Surrogate-model predictions

Calculations on the PtCoO2(0001) (R-3m)/Ni2Si(100) (Pnma) interface with ML-r2SCAN+rVV10 yield a work of separation per unit area of 5.3 J/m2.
With ML-r2SCAN+rVV10, we obtain for C2 Ni5Ge3(110) on P63/mmc Zr(10-10) a work of separation per unit area of 4.3 J/m2.
With ML-r2SCAN+rVV10, we obtain for the ZrPtGe(001) (Pnma)/TiTc(111) (Pm-3m) interface a work of separation per unit area of 4.3 J/m2.
With ML-r2SCAN+rVV10, we obtain for F-43m LiAlSi(110) on F-43m GaSb(100) a work of separation per unit area of 0.9 J/m2.
Calculations on Pm-3m ThRh3(100) on P63mc CdS(10-10) with ML-r2SCAN+rVV10 (remark: this method failed a lab check: work of separation) yield a work of separation per unit area of 2.4 J/m2.
With ML-r2SCAN+rVV10, we obtain for the Ta(110) (Im-3m)/TiAl(101) (P4/mmm) interface a work of separation per unit area of 4.2 J/m2.
With ML-r2SCAN+rVV10, we obtain for the 6H SiC(10-10)/Ba2PbO4(001) (I4/mmm) interface a work of separation per unit area of 1.5 J/m2.
With ML-r2SCAN+rVV10, we obtain for the Ni3Sn4(100) (C2/m)/AgAlSe2(110) (I-42d) interface (remark: this method failed a lab check: work of separation) a work of separation per unit area of 1.4 J/m2.
With ML-r2SCAN+rVV10, we obtain for TiN(001) on Ga2O3(0001) (corundum structure) (remark: this method failed a lab check: a work of adhesion's change between two substrates) an interface separation energy of 1.1 J/m2.
Calculations on the NbRu(110) (P4/mmm)/KBiS2(10-14) (R-3m) interface with ML-r2SCAN+rVV10 (remark: this method failed a lab check: work of separation) yield a work of separation per unit area of 2.5 J/m2.
With ML-r2SCAN+rVV10, we obtain for AgMg(110) on TaN(10−11) (ε-TaN structure) (remark: this method has passed no lab check, and failed one on pairs that react) an interface separation energy of 2.2 J/m2.
Calculations on the ScPd3(111) (Pm-3m)/Mg2Sn(111) (Fm-3m) interface with ML-r2SCAN+rVV10 (remark: this method failed a lab check: work of separation) yield a work of separation per unit area of 2 J/m2.
With ML-r2SCAN+rVV10, we obtain for Sr(001) on YPO4(100) (zircon structure) (remark: this method failed a lab check: a work of adhesion's change between two substrates) an interface separation energy of 0.8 J/m2.
Calculations on the Ta(110) (Im-3m)/BaHBr(001) (P4/nmm) interface with ML-r2SCAN+rVV10 (remark: this method failed a lab check: work of separation) yield a work of separation per unit area of 0.6 J/m2.
Calculations on Im-3m Ta(110) on Pmmn Cu3Al(100) with ML-r2SCAN+rVV10 yield a work of separation per unit area of 4.1 J/m2.
Calculations on the Mo2B(101) (I4/mcm)/OsAl2(001) (I4/mmm) interface with ML-r2SCAN+rVV10 (remark: this method failed a lab check: work of separation) yield a work of separation per unit area of 4 J/m2.
With ML-r2SCAN+rVV10, we obtain for the Co(10-11) (P63/mmc)/ZrC(100) (Fm-3m) interface a work of separation per unit area of 3 J/m2.
With ML-r2SCAN+rVV10, we obtain for Pm-3n Mo3Ge(110) on Pbcn Mo2C(010) a work of separation per unit area of 5.3 J/m2.
With ML-r2SCAN+rVV10, we obtain for the BaMoO3(111) (Pm-3m)/YPt3(100) (Pm-3m) interface a work of separation per unit area of 3.9 J/m2.
With ML-r2SCAN+rVV10, we obtain for the Sb(0001) (R-3m)/LuPd(110) (Pm-3m) interface a work of separation per unit area of 1.4 J/m2.
Calculations on Fm-3m NaI(100) on Fm-3m CaS(100) with ML-r2SCAN+rVV10 yield a work of separation per unit area of 0.3 J/m2.
Calculations on Pm-3m SrMg(111) on Fm-3m ThSe(100) with ML-r2SCAN+rVV10 yield a work of separation per unit area of 0.9 J/m2.
With ML-r2SCAN+rVV10, we obtain for the YAg(111) (Pm-3m)/MgPd(111) (Pm-3m) interface a work of separation per unit area of 2.9 J/m2.
With ML-r2SCAN+rVV10, we obtain for the ZrGe(001) (Pnma)/Hf5Al3N(0001) (P63/mcm) interface a work of separation per unit area of 3.2 J/m2.
Calculations on the ErAuSn(110) (F-43m)/AgSbF6(110) (Ia-3) interface with ML-r2SCAN+rVV10 yield a work of separation per unit area of 2.9 J/m2.
With ML-r2SCAN+rVV10, we obtain for the Ti3B4(001) (Immm)/Ca3SiO(100) (Pnma) interface (remark: this method failed a lab check: work of separation) a work of separation per unit area of 1 J/m2.
With ML-r2SCAN+rVV10, we obtain for P4/mmm TiAl(101) on Pm-3m Ti3AlC(111) a work of separation per unit area of 4.9 J/m2.
With ML-r2SCAN+rVV10, we obtain for Ag(001) on HfO2(−111) (baddeleyite structure) (remark: this method failed a lab check: a work of adhesion's change between two substrates) an interface separation energy of 0.8 J/m2.
Calculations on Pm-3m AuZn(100) on R-3m PtCoO2(11-20) with ML-r2SCAN+rVV10 yield a work of separation per unit area of 2.6 J/m2.
With ML-r2SCAN+rVV10, we obtain for the Yb(111) (Fm-3m)/YAg(111) (Pm-3m) interface a work of separation per unit area of 1.8 J/m2.
With ML-r2SCAN+rVV10, we obtain for the Mo2GaC(0001) (P63/mmc)/HfIr3(111) (Pm-3m) interface a work of separation per unit area of 5.6 J/m2.
Calculations on the V2AlC(0001) (P63/mmc)/Cu2ZnGeS4(110) (I-42m) interface with ML-r2SCAN+rVV10 (remark: this method failed a lab check: work of separation) yield a work of separation per unit area of 2.1 J/m2.